| crystal | space group | method | predicted band gap [eV] |
|---|---|---|---|
| ZnGaSbTe | P-1 | ML-DFT-HSE06 | 1.32 |
| Li3Ge4PdS6 | C2/m | ML-DFT-HSE06 | 0.27 |
| Pb2HgF6 | Cmce | ML-DFT-HSE06 | 4.07 |
| Ag2AuF6 | C2/c | ML-DFT-HSE06 | 0.28 |
| RbCs6Li5Ba5Zn6PtF36 | Cm | ML-G0W0 with spin-orbit coupling | 5.87 |
| LaBN2 | P3121 | ML-DFT-HSE06 | 3.47 |
| Be2SiAs2S | I-4m2 | ML-DFT-HSE06 | 1.68 |
| CaMnSiS4 | Cmcm | ML-evGW0 | 3.58 |
| RbSi3Ag4BiS10 | P2_1/c | ML-DFT-HSE06 | 2.45 |
| Ra3Mn3BeZnSb8 | P2_12_12_1 | ML-DFT-HSE06 | 0.00 |
| Mg2Cr6Pd2Se11 | Pm-3m | ML-DFT-HSE06 | 0.00 |
| Cr2F5 | C2/c | ML-GW (G0W0@r²SCAN) | 3.49 |